The (001) surface of LaPd2B2P in Pmmm was studied in ML-DFT-r2SCAN, where its work function φ equals 4.1 eV.